# Estimates from a network trained on simulations for real and hypothetical materials

ML-r2SCAN gives NaSb3F10 in P6_3 (remark: without LO-TO splitting) a highest-frequency Γ mode without LO–TO splitting of 593 cm-1. ML-r2SCAN predicts that Cs3YSc2S6 in P63 (remark: without LO-TO splitting) has a highest-frequency Γ mode without LO–TO splitting of 347 cm-1. ML-r2SCAN predicts that K3Li(SO4)2 in P-3m1 (remark: without LO-TO splitting) has a highest-frequency Γ mode without LO–TO splitting of 1193 cm-1. ML-r2SCAN gives Tl3InAs2O2Se4 in P-3m1 (remark: without LO-TO splitting) a highest-frequency Γ mode without LO–TO splitting of 706 cm-1. ML-r2SCAN+rVV10 predicts that SbF3 (antimony trifluoride) in P4/nmm (remark: without LO-TO splitting) has a highest-frequency Γ mode without LO–TO splitting of 569 cm-1. ML-r2SCAN predicts that PbCaO3 in P2_1/m (remark: without LO-TO splitting) has a highest-frequency Γ mode without LO–TO splitting of 605 cm-1. ML-r2SCAN+rVV10 gives PtMo2O8 in C2/m (remark: without LO-TO splitting) a highest-frequency Γ mode without LO–TO splitting of 982 cm-1. ML-r2SCAN+U predicts that SrYCuCoO5 in P4mm (remark: without LO-TO splitting) has a highest-frequency Γ mode without LO–TO splitting of 653 cm-1. ML-r2SCAN0 predicts that C10H12N4O5 in P-1 (remark: without LO-TO splitting) has a highest-frequency Γ mode without LO–TO splitting of 3418 cm-1. ML-r2SCAN+U gives ScMn2F9 in C2 (remark: without LO-TO splitting) a highest-frequency Γ mode without LO–TO splitting of 651 cm-1. ML-r2SCAN gives TlGeTeO6 in Cm (remark: without LO-TO splitting) a highest-frequency Γ mode without LO–TO splitting of 771 cm-1. ML-r2SCANh gives Pb2PdO4 in P42/mbc (remark: without LO-TO splitting) a highest-frequency Γ mode without LO–TO splitting of 619 cm-1. ML-r2SCAN+rVV10 predicts that SrCaCdSbAs in Cmc2_1 (remark: without LO-TO splitting) has a highest-frequency Γ mode without LO–TO splitting of 224 cm-1. ML-r2SCAN gives AlIn in Pm-3m (remark: without LO-TO splitting) a highest-frequency Γ mode without LO–TO splitting of 209 cm-1. ML-r2SCAN predicts that LiCdPO4 in Cccm (remark: without LO-TO splitting) has a highest-frequency Γ mode without LO–TO splitting of 1096 cm-1. ML-r2SCAN predicts that Ca2In2O5 in Imm2 (remark: without LO-TO splitting) has a highest-frequency Γ mode without LO–TO splitting of 650 cm-1.